# Surrogate-model predictions for materials that may not exist

ML-r²SCAN run on amorphous hafnium lanthanum tantalum oxide (Hf0.61La0.24Ta0.15O1.955) (remark: a learned potential made the glass) finished: static dielectric constant = 21